Machine-learning estimates (not calculations)

Compound, Space group, System, Method, Remark, Result
KV₄Cd₃BiO₁₄, No. 2, -, ML-r2SCAN+U, -, me* 8 m0
BaV₆O₁₁, No. 9, -, ML-r2SCAN+U, without LO-TO splitting, highest optical phonon frequency at Γ 716 cm⁻¹
"a-In₂O₃–ZnO–SnO₂ (23.5 mol% In₂O₃, 39.5 mol% ZnO, 37 mol% SnO₂)", -, -, ML-r2SCAN+rVV10, a learned potential made the glass, density 6.5 g/cc
P63/mmc InSe(0001) on I-43m Li3NbO4(100), -, -, ML-r2SCAN+rVV10 with HSE06 band edges, -, valence-band offset (InSe minus Li₃NbO₄) 1.7 eV
"PbSnO₃/CaTiO₃ interface, strained to LaScO₃ (001)", -, -, an ML model of a dielectric-dependent hybrid+SOC, this method failed a lab check, valence-band offset (PbSnO₃ minus CaTiO₃) 0.4 eV
TaC(100)–InSe monolayer interface, -, -, ML-r2SCAN+rVV10, -, Wad (unrelaxed) 0.6 J/m^2
CrVO₄ (chromium vanadate), No. 141, "Oᵢ, under the most favorable growth conditions for the defect", ML-r2SCAN with HSE06 band edges, further charges may be stable, defect formation enthalpy with the Fermi energy at midgap 3.0 eV
BaInFeF₆, No. 156, -, ML-DFT (r2SCAN), -, hole effective mass 4 m0
Sr₂VN₃, No. 15, vanadium self-interstitial, ML-r2SCAN with HSE06 band edges, further charges may be stable, transition level ε(+/0) measured from the VBM 2.1 eV
LaGaAsSb(150) surface, No. 20, -, ML-r2SCAN+rVV10, -, WF 3.9 eV
a-Al₁₂Ga₅S₈₃ (at.%), -, -, an ML model of a learned potential, -, density 2.1 g/cc
Zn₇CdSe₈, No. 162, -, ML-HSEsol, -, static dielectric constant κ 12
film of C₄₉-TiSi₂ on AlN(0001), -, -, ML-r2SCAN with HSE06 band edges, this method failed a lab check, electron Schottky barrier 2.6 eV
Pt(111)–GeS monolayer interface, -, -, ML-r2SCAN+rVV10 with HSE06 band edges, this method failed a lab check, electron Schottky barrier 1.2 eV
hexagonal Ti(0001)/rhombohedral CdCl₂(0001) interface, -, -, ML-r2SCAN+rVV10, this method failed a lab check, work of interfacial separation 1.7 J/m^2
Sb₃Y electrode on a-Al₂O₃, -, -, ML-DFT (r2SCAN), a learned potential made the glass, W_sep (unrelaxed) 1.0 J/m^2
TaMn₄Co₃PdAu₃, No. 5, -, ML-DFT (PBEsol), -, modulus of rigidity 71 GPa
Zr₆Pt₇Al₁₆(110) surface, No. 225, -, ML-DFT (r2SCAN), -, surface energy 1.8 J/m^2
"AlP/In₀.₅Al₀.₁₂₅Ga₀.₃₇₅As₀.₂₅P₀.₇₅ interface, strained to GaAs (001)", -, -, ML-HSE06+SOC, this method failed a lab check, valence-band offset (AlP minus In₀.₅Al₀.₁₂₅Ga₀.₃₇₅As₀.₂₅P₀.₇₅) -0.5 eV
Pt(111) deposited on orthorhombic perovskite-type LaGaO₃(100), -, -, ML-r2SCAN+rVV10 with HSE06 band edges, -, electron Schottky barrier 2.7 eV
double-layer Na₂SrS₂O₆(H₂O)₂, -, -, ML-r2SCAN+rVV10, this method failed a lab check, interlayer separation energy 0.50 J/m^2
film of a-Hf₀.₇Ta₀.₃O₂.₁₅ on GaN, -, -, ML-r2SCAN with hybrid band edges, a learned potential made the glass; this method failed a lab check, conduction-band offset (Hf₀.₇Ta₀.₃O₂.₁₅ minus GaN) 1.6 eV
Na₃Sr₂C₆O₆N₆F, No. 176, -, ML-DFT (r2SCAN), -, static dielectric constant κ 8
"(Al,Y)Ox-inserted amorphous SiO₂/HfO₂ (inserted cations: 50% Al, 50% Y)", -, -, ML-DFT (r2SCAN), a learned potential made the glass; this method failed a lab check; the HfO2 is largely crystalline, threshold voltage shift ΔVth -0.17 V